Estimates, from a fitted model

For each compound: ML-estimated elastic constant C44 [GPa]; ML-estimated bulk modulus [GPa]; ML-estimated shear modulus [GPa]
Se2C (Fm-3m, cubic) is 2.1 5.5 2.79
lead magnesium niobium oxide (PbMg0.31Nb0.69O3) is 66 102 54
intermetallic MnIn8Y2 is 30 64 30.4
S7Sn2Tb2 (Fd-3m, cubic) is 40 76 36.5
lanthanum germanide (LaGe3) is 42 67 37.8
intermetallic Ho0.97Dy0.03 is 26 41.4 26.5
cesium bismuth chloride (Cs2BiCl5) is 6.8 12.1 6.9
Cr0.9Co0.1 is 110 188 106